Machine-learning estimates, not calculations

Crystal	Functional	Remark	Work of separation W_sep [J/m²]
P63/mmc Ru(0001) on Pm-3m TlBr(110)	ML-r2SCAN+rVV10	this method failed a lab check: work of separation	1.1
I4/mmm Th2N2Te(103) on Fd-3m CoAl2O4(110)	ML-r2SCAN+rVV10	-	1.6
R3m BaTiO3(11-20) on Pnnm OsP2(101)	ML-r2SCAN+rVV10	-	1.1
Fm-3m ScN(100) on P-3m1 Nd2O3(0001)	ML-r2SCAN+rVV10	-	1.3
P6/mmm TiB2(10-11) on Pbcn FeAl3Si2(110)	ML-r2SCAN+rVV10	-	3.2
Fm-3m LaSe(100) on I4/mmm TiAl3(101)	ML-r2SCAN+rVV10	-	1.4
Cmcm ScSi(111) on Fm-3m ThSe(100)	ML-r2SCAN+rVV10	-	1.5
P63/mmc Ti(10-10) on Fm-3m CaF2(110)	ML-r2SCAN+rVV10	this method failed a lab check: work of separation	1.2
P-6m2 MoP(10-10) on Pmn2_1 Cu3PSe4(110)	ML-r2SCAN+rVV10	this method failed a lab check: work of separation	0.9
Fm-3m HfB12(111) on P2_1/c Pd7Se2(100)	ML-r2SCAN+rVV10	-	3.6
Pm-3m VTc(100) on P6/mmm YB2(10-11)	ML-r2SCAN+rVV10	-	4.4
C2/m CoGe(100) on I4/mcm Ta2Si(211)	ML-r2SCAN+rVV10	-	3.9
R-3m NaTmS2(10-14) on P4/nmm ThOS(001)	ML-r2SCAN+rVV10	-	1
R-3m Ba3V2O8(01-12) on Pnma CaSnO3(001)	ML-r2SCAN+rVV10	-	1.2
Pmn2_1 TaIrTe4(001) on Pm-3n Nb3Pt(111)	ML-r2SCAN+rVV10	-	2.1
C2/c Bi2Se3O10(11-1) on P42/mnm MnO2(100)	ML-r2SCAN+rVV10	-	0.8